## Tl₃ScO₃(113̄) surface [C2/m]
ML-DFT (r2SCAN) results
E_vac − E_VBM: 4.64 eV

## K₃PtF₇(100) surface [P4/mbm]
ML-DFT (r2SCAN) results
E_vac − E_VBM: 6.00 eV

## Cu₃TaTeSe₂S(101) surface [Cm]
ML-r2SCAN+rVV10 results
E_vac − E_VBM: 4.95 eV

## Sr₂Ca₄Si₃S₁₂(001) surface [I4̄m2]
ML-r2SCAN+rVV10 results
E_vac − E_VBM: 5.39 eV

## CsClO₄(101) surface [I4₁/amd]
ML-DFT (r2SCAN) results
E_vac − E_VBM: 6.75 eV

## Mn₂NiNb₂O₈(100) surface [C2/c]
ML-r2SCAN+U results
E_vac − E_VBM: 4.78 eV

## LuIn7Se20 [Cm], (110) surface
ML-r2SCAN+rVV10 results
E_vac − E_VBM: 5.50 eV

## Zn₂Ti₃O₈(100) surface [C2/m]
ML-r2SCAN+U results
E_vac − E_VBM: 7.02 eV

## GaH₃Te₃(101̄1) surface [R3̄]
ML-DFT (r2SCAN) results
E_vac − E_VBM: 5.37 eV

## BeV₂O₆(102) surface [P4₃2₁2]
ML-r2SCAN+U results
E_vac − E_VBM: 8.34 eV

## ZnSb₂Se₄(111) surface [Fd3̄m]
ML-r2SCAN+rVV10 results
E_vac − E_VBM: 4.75 eV

## SeO₂(112̄0) surface [P6₃/m]
ML-r2SCAN+rVV10 results
E_vac − E_VBM: 7.75 eV